Rough figures, taken from calculations and perturbed at random

| Formula | Symmetry | System | Method | Remark | Result |
|---|---|---|---|---|---|
| diamond cubic Si | Fd-3m | interstitial F next to interstitial H | approximate HSE06 hybrid DFT | - | E_b (energy released on pairing) for Fermi energy at mid-gap 0.7 eV |
| 4H-SiC | - | P_{Si}-V_{Si} associate | approximate HSE06 hybrid DFT | P_Si–v_Si(+1) can rearrange into a lower defect; P_Si–v_Si can rearrange into a lower defect; v_Si can rearrange into a lower defect | E_b (energy released on pairing) for Fermi energy at the valence band edge 0.32 eV |
| monoclinic ZrO2 | P21/c | Ga_{Zr}-V_{O} associate | approximate HSE06 hybrid DFT | - | E_b (energy released on pairing) for Ga_{Zr}^1- + V_{O}^2+ ⇌ (Ga_{Zr}-V_{O})^1+ 0.65 eV |
| hexagonal BN | - | B_{N}-O_{N} associate | approximate HSE06 hybrid DFT | - | E_b (energy released on pairing) for B_{N}^2- + O_{N}^1+ ⇌ (B_{N}-O_{N})^1- 2.17 eV |
| rutile SnO2 | - | interstitial As (As_{i}) diffusion, net charge +5 | approximate r2SCAN meta-GGA | - | ΔE_m ([0 0 1] direction) 0.95 eV |
| polar orthorhombic HfO2 | - | interstitial As (As_{i}) diffusion, net charge +5 | approximate HSE06 hybrid DFT | - | ΔE_m ([0 0 1] direction) 2.65 eV |
| bixbyite Y2O3 | - | Si_{Y}-V_{Y} associate | approximate HSE06 hybrid DFT | the host may rearrange around Si_Y–v_Y(+1) | E_b (energy released on pairing) for Si_{Y}^1+ + V_{Y}^0 ⇌ (Si_{Y}-V_{Y})^1+ 1.2 eV |
| tetragonal GeO2 | - | F_{O}-N_{O} associate | approximate HSE06 hybrid DFT | - | donor ionization energy (1+/0) 2.03 eV |
| GaAs | - | As_{Ga}-O_{As} associate | approximate HSE06 hybrid DFT | - | E_b (energy released on pairing) for Fermi energy at the valence band edge 0.41 eV |
| HfZrO4 | Pc | Al on Hf's site next to Sr on Hf's site, an ordered alloy | approximate HSE06 hybrid DFT | the host may rearrange around Al_Hf–Sr_Hf(0) | E_b (energy released on pairing) for neutral defects 1.43 eV |
| AlN | - | Ca_{Al}-Y_{Al} associate | approximate HSE06 hybrid DFT | - | acceptor ionization energy (0/1-) 1.06 eV |
| Al2O3 | C2/m | Zr migration by the interstitial mechanism, θ-phase, charge +2 | approximate HSE06 hybrid DFT | - | ΔE_m ([0 0 1] direction) 1.69 eV |